Estimated by a model fitted to DFT

1. ThSe (100) [Fm-3m] deposited on ZnSb2O6 (100) [P42/mnm]: ML-r2SCAN+rVV10 (remark: this method failed a lab check: work of separation) work of separation (WoS) 4 J/m²
2. SrSn (010) [Cmcm] deposited on V5Si3 (101) [I4/mcm]: ML-r2SCAN+rVV10 work of separation (WoS) 1.94 J/m²
3. HfB2 (0001) [P6/mmm] deposited on Bi2Te2S (0001) [R-3m]: ML-r2SCAN+rVV10 (remark: this method failed a lab check: work of separation) work of separation (WoS) 2.19 J/m²
4. Cu2SnS3 (010) [Cc] deposited on GaP (110) [F-43m]: ML-r2SCAN+rVV10 work of separation (WoS) 1.72 J/m²
5. Co2Si (100) [Pnma] deposited on MoO2 (100) [P42/mnm]: ML-r2SCAN+rVV10 work of separation (WoS) 1.76 J/m²
6. P63/mmc Ti3AlC2(0001) on Pnma FeB(001): ML-r2SCAN+rVV10 work of separation (WoS) 4.94 J/m²
7. Cu3Au(111) on IrO2(100) (rutile structure): ML-r2SCAN+rVV10 (remark: this method has passed no lab check, and failed one on pairs that react) interfacial cleavage energy 2.28 J/m²
8. Y (0001)–TiAl-ended antiperovskite-type Ti3AlC (111) interface: ML-r2SCAN+rVV10 (remark: this method has passed no lab check, and failed one on pairs that react) interfacial cleavage energy 2.82 J/m²
9. Ti2AlC (0001) [P63/mmc] deposited on Sr2B2O5 (001) [P21/c]: ML-r2SCAN+rVV10 (remark: this method failed a lab check: work of separation) work of separation (WoS) 1.41 J/m²
10. Cu (111) [Fm-3m] deposited on Zr3AlN (010) [Cmcm]: ML-r2SCAN+rVV10 work of separation (WoS) 3.69 J/m²
11. TaSi2 (10-10) [P6422] deposited on Tc (10-11) [P63/mmc]: ML-r2SCAN+rVV10 work of separation (WoS) 4.93 J/m²
12. Sc2C (01-11) [P-3m1] deposited on MnTe (10-10) [P63/mmc]: ML-r2SCAN+rVV10 (remark: this method failed a lab check: work of separation) work of separation (WoS) 1.36 J/m²
13. Fdd2 Au2O3(110) on R-3 BiI3(01-12): ML-r2SCAN+rVV10 work of separation (WoS) 1.2 J/m²
14. TiGe2 (111) [Fddd] deposited on Ca2Si (001) [Pnma]: ML-r2SCAN+rVV10 (remark: this method failed a lab check: work of separation) work of separation (WoS) 1.58 J/m²
15. PdHg (110) [P4/mmm] deposited on Ge (110) [Fd-3m]: ML-r2SCAN+rVV10 (remark: this method failed a lab check: work of separation) work of separation (WoS) 1.75 J/m²
16. CuAu (101)–anti-rutile-type Ti2N (101) interface: ML-r2SCAN+rVV10 (remark: this method has passed no lab check, and failed one on pairs that react) interfacial cleavage energy 2.79 J/m²